formula, space group, system, theory, remark, result
a-In₂₉.₈Zn₆Si₄.₄O₅₉.₇, -, -, ML-r2SCAN, a learned potential made the glass, dielectric constant κ (static) 14.5
Hg₅Te₄Se, "R3m, no. 160", -, ML-HSE06, -, predicted Eg 0.00 eV
DyFeO₃, "Pm3̄m, no. 221", -, ML-r2SCAN and HSE06, -, ε∞ 5.38
Sr2Si3O8, C2/m, -, ML-r2SCAN+U, -, CBM effective mass 0.47 m0
a-ZrO₂/Ge₇Sn, -, -, ML-r2SCAN with hybrid band edges, a learned potential made the glass; this method failed a lab check, ΔEc (barrier for electrons) 2.48 eV
ScF₃(100)/PbF₂(110) heterostructure, -, -, ML-r2SCAN+rVV10 with HSE06 band edges, -, valence band discontinuity ΔEv (positive if higher in ScF₃) -2.50 eV
RaAm₇O₁₂, "Im3̄, no. 204", "Am/Ra site exchange, charge: 0", ML-r2SCAN+U, -, formation energy of a close antisite pair 1.37 eV
WCrPt6, P-6m2, -, ML-r2SCAN, -, plasma frequency ωp 3.17 eV
Dy₅Ho₅Tc₂B₁₂O₃₆, "C2, no. 5", -, ML-r2SCAN, -, bulk elastic modulus 158 GPa
Si₁₅B₁₆S, "Pm, no. 6", (110) surface, ML-r2SCAN, -, surface energy 1.82 J m⁻²
Ta₂C(011̄1) covered by Na(110), -, -, ML-r2SCAN+rVV10, this method failed a lab check, work of separation W_sep 1.19 J m⁻²
Hf(101̄0)/monolayer Sb₂Te₃ junction, -, -, ML-r2SCAN+rVV10, -, work per unit area to rigidly separate the interface 4.42 J m⁻²
Na₃Ca₂RuO₆, "Cmmm, no. 65", -, ML-HSE06, -, predicted Eg 2.96 eV
TiCd₂Ag₆Sn₂Se₁₀S, "P1̄, no. 2", -, ML-r2SCAN, -, bulk elastic modulus 41.6 GPa
NaLa₃O₄, "Pm3̄m, no. 221", (210) surface, ML-r2SCAN, -, vacuum work function 2.43 eV
V₁₂Si₃Sb, "Pmmm, no. 47", (001) surface, an ML model of the study of adsorption in HSE06+D4 (starting from r2SCAN's structures), -, adsorption energy E_ads of CO calculated using HSE06 with the D4 dispersion correction -3.42 eV